Learned estimates of DFT results for materials that may not exist (not simulated directly)

crystal	space group	theory	zero point energy [meV/atom]
AgGaCr4Te8	C2	ML-r2SCAN+rVV10	26
Sn3Ra4O10	I4/mmm	ML-r²SCAN	50
RbCuSeO5H	P2_1/m	ML-r2SCAN+rVV10	94
LaSi2IrPd	P-3m1	ML-r²SCAN	35
RbSn2PPdS8	P-1	ML-r²SCAN	40
Sc2Br5	P2_1/m	ML-r2SCAN+rVV10	26
Ba2CoV2O8	P-1	ML-r2SCAN+U	65
Cu3Ca2SrS6	Cm	ML-r²SCAN	34
MnSrO4	Cmmm	ML-r2SCAN+U	66
MgBa4F10	P2_1	ML-r2SCAN+U	38
Ag2CdGeTe3S	Cm	ML-r2SCAN+rVV10	23
Cr2CaBaO8	I-4m2	ML-r²SCAN	71
HfMg2Se4	Pbam	ML-r2SCAN+rVV10	29
SrGe2O5	C2/c	ML-r²SCAN	72
CsGeO5V	C2/c	ML-r²SCAN	69
CdYCsSe3	Cmcm	ML-r2SCAN+rVV10	21
LiAl2AgTe2F4	C2	ML-r²SCAN	48
Y2MnSe4	Fd-3m	ML-r²SCAN	26
AsNbO5	P-3	ML-r²SCAN	77
CdMg23N16	Ccc2	ML-r²SCAN	70
SbS2	P2_1	ML-r2SCAN+rVV10	35
Na3C20	Cmmm	ML-r²SCAN	138
VNiP	Pnma	ML-r²SCAN	49
KF2B10O8S4	P-1	ML-r²SCAN	111